Estimated by a model fitted to DFT

HfO2 (Pca21), P migration by the vacancy mechanism, polar orthorhombic, on Hf's site, paired with a vacancy of Hf, charge -3 by ML-estimated r2SCAN => long-range migration barrier 3.56 eV
SiC (F-43m), F_i, q = +1, 3C by estimated r2SCAN => hopping barrier for long-range diffusion 2.24 eV
C (Fd-3m), vacancy-mediated Nb diffusion, diamond-cubic, on C's site, paired with a vacancy of C, charge +1 by ML-estimated r2SCAN => migration enthalpy 9.36 eV
zinc-blende ZnTe, Al in interstitial configuration [+3] by ML-predicted r2SCAN => energy barrier for diffusion (excluding formation) 1.13 eV
HfSiO4, Te_O with a neighbouring V_O carrying total charge +2, zircon-type by ML-HSE06 => migration barrier 3.51 eV
CdTe (F-43m), vacancy-mediated I diffusion, zinc-blende, on Te's site, paired with a vacancy of Te, charge +1 by ML-predicted HSE06 => diffusion barrier 1.73 eV
ZrO2 (P21/c), interstitial Re diffusion, monoclinic, charge +3 by ML-predicted r2SCAN => hopping barrier for long-range diffusion 3 eV
rutile GeO2, Fe_int [+1] by ML-predicted r2SCAN => migration barrier 0.38 eV
Si (Fd-3m), migration of interstitial Ge, diamond-cubic, charge -2 by ML-estimated r2SCAN => migration barrier 0.79 eV
InGaAs2 (P-4m2), Pt migration by the interstitial mechanism, ordered zinc-blende, charge 0 by ML-estimated r2SCAN => energy barrier for diffusion (excluding formation) 0.55 eV
BAs (F-43m), Pd migration by the interstitial mechanism, zinc-blende, charge +1 by estimated r2SCAN => diffusion barrier 0.99 eV